ML-r²SCAN+rVV10 predicts that the (0001) facet of Rh-Pd-Bi compound RhPd3Bi8 (space group #148) has a workfunction of 4.27 eV.